Estimates from a network trained on simulations for known or invented materials (not calculations).

ML-HSE06 with spin–orbit coupling gives the junction between InₓAl₁₋ₓAs (x = 0.0625) and AlₓGa₁₋ₓAs (x = 0.0625) on GaP(001) (remark: this method failed a lab check) a ΔEc (second layer relative to the first layer) of 0.4 eV.

ML-DFT-r2SCAN gives a crystalline Mo₃TaC₄/a-Al₂O₃ stack, with 4.5 interfacial O atoms per nm² (remark: a learned potential made the glass) a work of separation W_sep without relaxation of 2.2 J/m2.

ML-r2SCAN+rVV10 gives CsRbP₃ [Fmmm] (temperature: 300 K) a lattice thermal conductivity κ_pure of isotopically pure material of 0.7 W/m-K.

ML-r2SCAN+rVV10 predicts that the (112) surface of C24H38N8O8 [P-1] has a surface energy per unit area of 0.2 J/m2.

ML-r2SCAN+rVV10 gives C₈H₁₀In₄Se₂ [C2/c] an electron effective mass m* of 1.0 m_e.

ML-DFT-r2SCAN gives La₄Ge [I4₁md] a formation energy per atom of -0.4 eV/atom.

ML-DFT-r2SCAN predicts that the (11-2) face of Ta₄Ge [P2₁/m] has a surface energy per unit area of 2.3 J/m2.

ML-r2SCAN+rVV10 predicts that As₂Te₃ [C2/m] (temperature: 300) has a Tr(κL)/3 of the isotopically pure material at 300 K (BTE, r2SCAN functional) of 1.2 W/m-K.